Formula  Functional  Remark  n-SBH [eV]
MgGa2 on SiGe(110)  ML-r²SCAN with HSE06 band edges  this method failed a lab check  0.8
InBi/β-Ga₂O₃(100) interface  ML-r²SCAN with HSE06 band edges  this method failed a lab check  0.6
W5Si3 on GaN(0001)  ML-r²SCAN with HSE06 band edges  this method failed a lab check  0.9
PdSn/CdTe(110) interface  ML-r²SCAN with HSE06 band edges  this method failed a lab check  0.3